{"compound": "BaMgPd4In2", "space_group": "P-6m2", "method": "ML-r2SCAN", "wavelength of the dip in R(λ) [nm]": 437}
{"compound": "Sr-Ga-In compound Sr₅Ga₆In", "space_group": "Immm, #71", "method": "ML-r2SCAN", "wavelength of the dip in R(λ) [nm]": 514}
{"compound": "platinum rhodium selenide (Pt₃RhSe₆)", "space_group": "P2/m, #10", "method": "ML-r2SCAN", "wavelength of the dip in R(λ) [nm]": 598}
{"compound": "BaGaAl2Sn", "space_group": "I4mm", "method": "ML-r2SCAN", "wavelength of the dip in R(λ) [nm]": 592}
{"compound": "Ta₃Al₁₆GeRu₂", "space_group": "Cmmm, #65", "method": "ML-r2SCAN", "wavelength of the dip in R(λ) [nm]": 540}
{"compound": "titanium tungsten antimonide (Ti₅WSb₃)", "space_group": "P6₃/mcm, #193", "method": "ML-r2SCAN", "wavelength of the dip in R(λ) [nm]": 431}
{"compound": "Y-Pt-Cu compound Y₂PtCu₃", "space_group": "P6₃/mmc, #194", "method": "ML-r2SCAN", "wavelength of the dip in R(λ) [nm]": 562}
{"compound": "La4GePt2", "space_group": "R-3m", "method": "ML-r2SCAN", "wavelength of the dip in R(λ) [nm]": 460}